Surrogate-model predictions

[estimated r2SCAN+rVV10] P42/mnm MnO2(100) on P21/c As2S3(010): interface separation energy = 0.51 J m-2
[estimated r2SCAN+rVV10] InF₃(11-20) with a Cu(111) overlayer (remark: this method failed a lab check: work of separation): interface separation energy = 0.63 J m-2
[estimated r2SCAN+rVV10] Ru(10-11) with a Sr(10-10) overlayer: interface separation energy = 2.52 J m-2
[estimated r2SCAN+rVV10] Au(111) with a Hf₅Al₃N(0001) overlayer: interface separation energy = 3.43 J m-2
[estimated r2SCAN+rVV10] Bi₃Se₄(0001) with a HfB₂(0001) overlayer: interface separation energy = 3.53 J m-2
[estimated r2SCAN+rVV10] NiAl(110) deposited on InTaO₄(−111) (remark: this method failed a lab check: a work of adhesion's change between two substrates): work of interfacial separation per unit area = 1.28 J m-2
[estimated r2SCAN+rVV10] Co₂MnSi(110) with a Ta₃B₂(110) overlayer: interface separation energy = 4.65 J m-2
[estimated r2SCAN+rVV10] CuGaSe₂(103) with a ScB₂(11-20) overlayer (remark: this method failed a lab check: work of separation): interface separation energy = 1.94 J m-2
[estimated r2SCAN+rVV10] Pd₇Se₂(001) with a LaRu₂(100) overlayer: interface separation energy = 3.93 J m-2
[estimated r2SCAN+rVV10] SnO₂(110) with a ZrRu(100) overlayer (remark: this method failed a lab check: work of separation): interface separation energy = 4.32 J m-2
[estimated r2SCAN+rVV10] SrHfO₃(010) with a TmMg(100) overlayer (remark: this method failed a lab check: work of separation): interface separation energy = 1.91 J m-2
[estimated r2SCAN+rVV10] Pb(001) on ZnGa2O4(001) (spinel structure) (remark: this method failed a lab check: a work of adhesion's change between two substrates): work of interfacial separation per unit area = 0.73 J m-2
[estimated r2SCAN+rVV10] SrBi₂O₄(100) with a cubic ZnS(110) overlayer: interface separation energy = 0.31 J m-2
[estimated r2SCAN+rVV10] Na₂O(110) with a Mg₂Si(110) overlayer: interface separation energy = 1.16 J m-2
[estimated r2SCAN+rVV10] GdTaO₄(001) with a FeCo(110) overlayer (remark: this method failed a lab check: work of separation): interface separation energy = 1.46 J m-2
[estimated r2SCAN+rVV10] SrH₂(100) with a LaNi₂(110) overlayer (remark: this method failed a lab check: work of separation): interface separation energy = 1.55 J m-2